- amorphous Mg0.7Al0.3O1.15/4H-SiC interface: ML-r2SCAN with hybrid band edges (remark: a learned potential made the glass; this method failed a lab check) conduction band discontinuity (barrier for electrons) 0.3 eV
- amorphous Mg0.1Ca0.9O/molybdenum disulfide monolayer interface: ML-r2SCAN with hybrid band edges (remark: a learned potential made the glass; this method failed a lab check) conduction band discontinuity (barrier for electrons) 3.1 eV
- amorphous Ba0.7Ho0.3O1.15/4H-SiC interface: ML-r2SCAN with hybrid band edges (remark: a learned potential made the glass; this method failed a lab check; 4f levels left out) conduction band discontinuity (barrier for electrons) -0.4 eV
- amorphous Hf0.9P0.1O2.05/tungsten diselenide monolayer interface: ML-r2SCAN with hybrid band edges (remark: a learned potential made the glass; this method failed a lab check) conduction band discontinuity (barrier for electrons) 1.5 eV
- amorphous La0.6Al0.4O1.5 on Ge: ML-r2SCAN with hybrid band edges (remark: a learned potential made the glass; this method failed a lab check) conduction band discontinuity (barrier for electrons) 3.0 eV
- amorphous SiZrO4/4H-SiC interface: ML-r2SCAN with hybrid band edges (remark: a learned potential made the glass; this method failed a lab check) conduction band discontinuity (barrier for electrons) 1.4 eV
- amorphous Ti0.9Sr0.1O1.63N0.18/4H-SiC interface: ML-r2SCAN with hybrid band edges (remark: a learned potential made the glass; this method failed a lab check) conduction band discontinuity (barrier for electrons) -0.6 eV
- amorphous yttrium zirconate/tungsten diselenide monolayer interface: ML-r2SCAN with hybrid band edges (remark: a learned potential made the glass; this method failed a lab check) conduction band discontinuity (barrier for electrons) 2.1 eV
- amorphous Sc0.6Si0.4O1.46N0.16 on 4H-SiC: ML-r2SCAN with hybrid band edges (remark: a learned potential made the glass; this method failed a lab check) conduction band discontinuity (barrier for electrons) 1.4 eV
- amorphous Al0.7Sr0.3O1.35/3C-SiC interface: ML-r2SCAN with hybrid band edges (remark: a learned potential made the glass; this method failed a lab check) conduction band discontinuity (barrier for electrons) 2.9 eV
- amorphous La0.9Mg0.1O1.05N0.26/gallium nitride interface: ML-r2SCAN with hybrid band edges (remark: a learned potential made the glass; this method failed a lab check) conduction band discontinuity (barrier for electrons) 0.8 eV
- amorphous Hf0.4Ti0.6O2/SiGe interface: ML-r2SCAN with hybrid band edges (remark: a learned potential made the glass; this method failed a lab check) conduction band discontinuity (barrier for electrons) 0.8 eV
- amorphous Al0.8Ca0.2O1.4/4H-SiC interface: ML-r2SCAN with hybrid band edges (remark: a learned potential made the glass; this method failed a lab check) conduction band discontinuity (barrier for electrons) 0.9 eV
- amorphous Ti0.5Ta0.5O1.93N0.21/4H-SiC interface: ML-r2SCAN with hybrid band edges (remark: a learned potential made the glass; this method failed a lab check) conduction band discontinuity (barrier for electrons) -0.3 eV
- amorphous HoN0.39O0.91/molybdenum ditelluride monolayer interface: ML-r2SCAN with hybrid band edges (remark: a learned potential made the glass; this method failed a lab check; 4f levels left out) conduction band discontinuity (barrier for electrons) 2.2 eV
- amorphous Tb0.7Al0.3O0.91N0.39 on 4H-SiC: ML-r2SCAN with hybrid band edges (remark: a learned potential made the glass; this method failed a lab check; 4f levels left out) conduction band discontinuity (barrier for electrons) 0.0 eV